formula; space group; system; functional; remark; (+1/0) CTL above the VBM [eV]
MgAl2C2; P-3m1, #164; Si(Al) center; ML-r²SCAN with HSE06 band edges; further charges may be stable; 2.5
Cd2GeS4; I-4, #82; Al(Ge) center; ML-r²SCAN+rVV10 with HSE06 band edges; further charges may be stable; 0.4
Co3CaO4; P-43m, #215; F(O) center; ML-DFT-HSE06; further charges may be stable; 2.2
TiSnF6; P2/c, #13; V(F) center; ML-r²SCAN+rVV10 with HSE06 band edges; further charges may be stable; 2.8
Rb2Tl4Ni6Pd3S12; Fddd, #70; As(S) center; ML-r²SCAN+rVV10 with HSE06 band edges; further charges may be stable; 0.2
K3Sc2Br9; P-3m1, #164; V(Br) center; ML-r²SCAN+rVV10 with HSE06 band edges; further charges may be stable; 3.2
ordered ZnTe0.75Se0.25; P-43m, #215; Te(i) center; ML-DFT-HSE06; further charges may be stable; 0.3
ordered Hg0.5Cd0.25Zn0.25S; I-42m, #121; Sc(Zn) center; ML-r²SCAN with HSE06 band edges; further charges may be stable; 1.4
Bi2O3; P-3m1; O vacancy; ML-PBE0; further charges may be stable; 2.1
BaNiO2; Cmcm, #63; Nd(Ba) center; ML-DD-RSH-CAM; "further charges may be stable; 4f levels left out"; 2.1
Sr3Ga2O6; Cmc21; interstitial O; ML-DFT-HSE06; further charges may be stable; 0.7
ZnS (zinc(II) sulfide); F-43m, #216; Al(Zn) center; ML-r²SCAN with HSE06 band edges; further charges may be stable; 3.4
BeSiN2 (beryllium silicon nitride); Pna21, #33; V(N) center; ML-DD-RSH-CAM; further charges may be stable; 5.2
Ca5In6O14; Cmc21; interstitial O; ML-r²SCAN with HSE06 band edges; further charges may be stable; 1.0
B (elemental boron); Cmcm, #63; B(i) center; ML-DFT-HSE06; further charges may be stable; 2.1
Y2O3 (yttrium(III) oxide); Ia-3, #206; Pd(Y) center; ML-DFT-HSE06; further charges may be stable; 1.4
La2Al10B3N15; P-1, #2; N(Al) center; ML-r²SCAN with HSE06 band edges; further charges may be stable; 1.7
AgCd2AlO4; I-42m; Co on Al's site; ML-DD-RSH-CAM; further charges may be stable; 0.7
Ca4CrN4; P-1, #2; Sm(Ca) center; ML-DD-RSH-CAM; "further charges may be stable; 4f levels left out"; 1.5
dolomite-type MgSn(BO3)2; -; Se(O) center; ML-DD-RSH-CAM; further charges may be stable; 3.2
Sr2CuGaO3S; P4/nmm, #129; Ni(Cu) center; ML-r²SCAN with HSE06 band edges; further charges may be stable; 0.9
ZrSn2O6; Pmn21; O vacancy; ML-DFT-HSE06; further charges may be stable; 2.7
Ba2MgBi2; Cmc21, #36; Mn(Mg) center; ML-r²SCAN+rVV10 with HSE06 band edges; further charges may be stable; 0.0
BaSr2O3; P-3m1, #164; La(Ba) center; ML-DFT-HSE06; further charges may be stable; 4.1
AgK2PSe4; I-42m, #121; Sr(K) center; ML-r²SCAN with HSE06 band edges; further charges may be stable; 1.9
Mo2SeS3; P3m1; I on S's site; ML-DFT-HSE06; further charges may be stable; 1.1
Li3Ca10LaGe4N14; C2/c; N vacancy; ML-r²SCAN with HSE06 band edges; further charges may be stable; 2.6
BaIn2Se4; Fddd; Sn on In's site; ML-r²SCAN+rVV10 with HSE06 band edges; further charges may be stable; 2.0
YF3 (yttrium trifluoride); P63/m, #176; S(F) center; ML-DFT-HSE06; further charges may be stable; 4.0
Cu6SnWS8; F-43m, #216; Cr(Sn) center; ML-DFT-HSE06; further charges may be stable; 0.0
CsNdS2; R-3m; Zr on Nd's site; ML-r²SCAN+rVV10 with HSE06 band edges; "further charges may be stable; 4f levels left out"; 2.6
Be2VN3; Cmc21; V on Be's site; ML-DFT-HSE06; further charges may be stable; 2.4